Output of a DFT surrogate for possibly hypothetical materials (not simulated directly)

Calculations on O vacancy in In2WO6 in P212121 (in the growth that favours it most) with ML-r2SCAN with HSE06 band edges (remark: further charges may be stable) yield an E_form (EF at midgap) of -0.55 eV.

Calculations on migration of the germanium vacancy in Ba₃Ge₅ in Cmcm (path: the easiest) with ML-r2SCAN on a learned potential's paths yield a migration energy ΔEm of 1.54 eV.

With ML-r2SCAN+U, we obtain for CaMn₂F₆ in Pbcn a CBM effective mass of 0.56 m_0.

Calculations on TaVO₅ in Pbcm with ML-r2SCAN+rVV10 yield a predicted band gap Eg of 2.48 eV.

With ML-r2SCAN, we obtain for the TiZr₃C₄ (100) surface in Pm3̄m a r2SCAN-calculated hydrogen adsorption energy ΔE_H of -0.74 eV.

With ML-r2SCANh, we obtain for KCaThO₃(OH) in P1̄ (remark: without LO-TO splitting) a highest Γ-point phonon frequency of 3503 1/cm.

With ML-r2SCAN+rVV10, we obtain for a MgMoN₂(0001)/PtO₂(010) junction (remark: this method failed a lab check) a work of separation per unit area of 3.44 J/m².

Calculations on the AuPb₂/Si(110) interface, with segregated Ti with ML-r2SCAN with HSE06 band edges (remark: this method failed a lab check) yield a φBn of 0.54 eV.

With ML-r2SCAN, quasi-harmonic to first order, we obtain for V₂Ru₅SiC₂ in P4/mbm an αV/3 at 300 K (r2SCAN) of 7.2 ppm/°C.

Calculations on the (11-26) surface of Zr2Cr3Fe in R-3m with ML-r2SCAN yield a r2SCAN-calculated hydrogen adsorption energy ΔE_H of -1.06 eV.

With ML-r2SCAN, quasi-harmonic to first order, we obtain for Pd₄Se₇Cu in P3̄m1 an αV/3 at 300 K (r2SCAN) of 12.4 ppm/°C.

Calculations on Os(0001)/CdF₂(111) with ML-r2SCAN+rVV10 with HSE06 band edges yield a φBn of 0.74 eV.

Calculations on Te₆As₂P₄Se₂₇ in P2₁/c with ML-r2SCAN+rVV10 yield a mh* of 2.14 m_0.

With an ML model of the study of a defect (r2SCAN+rVV10, against HSE06's band edges), we obtain for the Taᵢ defect in Sc₉Cu₂Sb₅Te₂₂ in P1̄ (remark: further charges may be stable) an energy of formation of the defect with the Fermi energy at the gap centre, in the growth limit that favours it of 2.63 eV.

With ML-r2SCAN, we obtain for amorphous Ti98Mg2 oxide (remark: a learned potential made the glass) a static dielectric constant of 32.2.

With ML-HSE06 with spin-orbit coupling, we obtain for Rb₃Ge₅BiP₆Se₈ in P2₁/c a predicted band gap Eg of 1.99 eV.